Estimates, from a fitted model

Columns: ML-estimated band gap [eV]; ML-estimated volume per atom [Å³]; ML-estimated Debye temperature [K]; ML-estimated dielectric constant; ML-estimated Young's modulus [GPa]
As5Cs3Hf2Se18 = 1.5, 30.3, 150, 13.7, 25
TiTl2Ag2S4 = 1.9, 24.0, 165, 15.9, 34
EuNa2S2 = 2.1, 24.5, 290, 9.5, 57
MgGeP2 (magnesium germanium phosphide) = 2.1, 21.9, 400, 10.8, 90
Y2CdSe0.4S3.6 = 2.5, 25.2, 259, 11.7, 63
GeHgS4Sr = 3.0, 24.6, 221, 12.5, 50
TlSb(AsS3)2 = 1.9, 24.5, 179, 33.0, 29
BaSr4S0.4O4.6 = 4.0, 18.91, 356, 16.7, 110
La0.98Fe0.94Ca0.06O3 (Pnma) = 2.2, 12.14, 473, 31.6, 200
As5O14Tm = 4.6, 13.19, 386, 8.7, 90
Ga1.95Cu0.05S2.9 = 2.8, 21.4, 313, 9.6, 65
Be2FeMgP3 = 0.75, 13.98, 541, 20.6, 160
AgO2P = 3.7, 13.95, 255, 8.4, 46
Cs0.87K0.13YZnSe3 (Cmcm, #63) = 2.5, 29.6, 189, 11.4, 41
Na0.15Rb0.85Ag5P2S8 = 2.5, 22.3, 200, 9.4, 34
BaSe0.05O0.95 = 3.8, 21.8, 277, 42.9, 90
Eu2NiO6Ta (P2_1/c, #14) = 2.1, 12.14, 386, 20.7, 190
Sr1.9Ca0.1YTaO6 (P21/c) = 4.7, 14.05, 454, 25.0, 200
Hf3Tl4Ta2B6O26 = 3.2, 12.33, 364, 16.1, 130
BaO4P2 = 5.7, 16.59, 288, 7.4, 48
Ag3GeTe3 = 0.70, 27.1, 127, 17.6, 24
ZnS0.96Se0.04 = 3.5, 19.92, 339, 8.5, 90
Eu2ZnAs0.2P1.8 = 0.8, 24.4, 277, 17.4, 90
Ag2MgSiTe4 (I-4, #82) = 1.8, 30.0, 172, 9.5, 39
Ag2CdGeO4 = 1.9, 14.60, 198, 9.4, 37
HgK2Sn2Te6 = 1.0, 35.9, 124, 14.1, 22
Si0.1C0.9 = 4.4, 6.64, 1760, 6.8, 900
Cd0.9Ba0.1Sb = 0.47, 29.2, 178, 26.6, 51
CsSbSe3Zn = 1.9, 31.4, 148, 11.9, 28
Cu3I0.1Cl0.9O0.396 (Pm-3m, #221) = 2.0, 15.86, 214, 11.1, 50
O7RbSe2Ta = 4.5, 16.23, 264, 19.6, 56
YV2BiTe8 = 0.11, 28.9, 165, 25.9, 42